Estimates for ideal, clean interfaces

- film of monoclinic NbAs$_{2}$(10$\bar{1}$) on trigonal AlPO$_{4}$(0001): surrogate r²SCAN+rVV10 (remark: this method failed a lab check: work of separation) ideal work of separation 0.69 J m⁻²
- film of anti-ThCr2Si2-type Gd$_{2}$BiO$_{2}$(001) on hexagonal Hf(10$\bar{1}$0): surrogate r²SCAN+rVV10 ideal work of separation 2.75 J m⁻²
- P-3m1 BaMg2Bi2(0001) on P4/nmm NdOCl(001): surrogate r²SCAN+rVV10 ideal work of separation 0.35 J m⁻²
- film of orthorhombic ZrSi(111) on tetragonal CuInS$_{2}$(101): surrogate r²SCAN+rVV10 (remark: this method failed a lab check: work of separation) ideal work of separation 1.26 J m⁻²